Estimates, from a fitted model

ML-estimated formation enthalpy [eV/atom]
Sr2SO4 (Fddd) = -2.7
Sc5Ge3 = -1.0
SbS = -0.27
RbMgBr2Cl = -2.1
Cs2NaNdBr6 = -2.2
Ba14Si19 = -0.52
Ti0.85Tb0.15H1.5 (Fm-3m) = -0.51
Tl2Se3 (thallium(III) selenide) = -0.23
BaCl2O6 = -0.9
PrH1.8236F0.0564 = -0.76
Ga4Y2O9 = -2.9
Fe2(SO3)3 (P63/m) = -1.5
Na2ZnO2 = -1.6
KN = -0.13
S12W = -0.17
NiPt2O5 = -0.78